Al21V3Fe16Cu7Si (space group I-4m2) by ML-r2SCAN meta-GGA -> imaginary part of the interband dielectric function at 5 eV 10.3